Predictions of a model fitted to DFT for materials that may not exist

triclinic Ca4Ti4GeSi3O20 in P1, triclinic / ML-DFT-HSE06 / estimated least direct gap 4.56 eV
triclinic C20H20Cl4O8 in P-1, triclinic / ML-DFT-HSE06 / estimated least direct gap 3.95 eV
orthorhombic MgSiN2 in Pna2_1, orthorhombic / ML-DFT-r2SCAN / estimated least direct gap 5.17 eV
rhombohedral MgMnSc2O6 in R-3, rhombohedral / ML-r2SCAN+U / estimated least direct gap 3.10 eV
monoclinic CdZr2I4 in C2/m, monoclinic / ML-DFT-HSE06 / estimated least direct gap 0.74 eV
Ba6Al2In2IrPtO16 in P-1 / ML-DFT-HSE06 / estimated least direct gap 1.90 eV
orthorhombic SrGaSc3O7 in Cmm2, orthorhombic / ML-DFT-r2SCAN / estimated least direct gap 4.23 eV
Mg3Zn3Pb4S10 in P21/c / ML-DFT-HSE06 / estimated least direct gap 2.54 eV
monoclinic Ca2AlSbO6 in P2_1/m, monoclinic / ML-DFT-HSE06 / estimated least direct gap 4.50 eV
tetragonal Sr2Cu3O4Br2 in I4/mmm, tetragonal / ML-DFT-HSE06 / estimated least direct gap 2.95 eV
hexagonal BiCe3N5 in P6_3/mmc, hexagonal / ML-DFT-r2SCAN / estimated least direct gap 0.99 eV
tetragonal Rb2TmZnGePS5 in I-42m, tetragonal / ML-DFT-HSE06 (remark: 4f levels left out) / estimated least direct gap 2.76 eV
orthorhombic KGdCuO3 in Immm, orthorhombic / ML-DFT-HSE06 / estimated least direct gap 3.37 eV
ErLuMn2Tl2Se6 in Ima2 / ML-r2SCAN+rVV10 (remark: 4f levels left out) / estimated least direct gap 1.78 eV
orthorhombic MnPbF4 in Cmc2_1, orthorhombic / ML-r2SCAN+U / estimated least direct gap 4.04 eV
orthorhombic HfP2O7 in Cmcm, orthorhombic / ML-r2SCAN+rVV10 / estimated least direct gap 5.74 eV
(NO2)ClO4 in C2/c / ML-DFT-HSE06 / estimated least direct gap 3.94 eV
tetragonal Cs4SiPdCl12 in P-42m, tetragonal / ML-r2SCAN+rVV10 / estimated least direct gap 1.30 eV
YCoO3 in P63/mmc / ML-DFT-r2SCAN / estimated least direct gap 1.40 eV
orthorhombic Ca3C4H3 in Cmc2_1, orthorhombic / ML-DFT-r2SCAN / estimated least direct gap 1.22 eV
rhombohedral K2LiRhCl6 in R3, rhombohedral / ML-DFT-HSE06 / estimated least direct gap 3.43 eV
orthorhombic Fr3ClF2 in Immm, orthorhombic / ML-r2SCAN+rVV10 / estimated least direct gap 4.75 eV
tetragonal Ba3Sr3SiSe4O7 in P4/nmm, tetragonal / ML-r2SCAN+rVV10 / estimated least direct gap 1.64 eV
V2CdO4 in Fd-3m / ML-DFT-HSE06 / estimated least direct gap 2.67 eV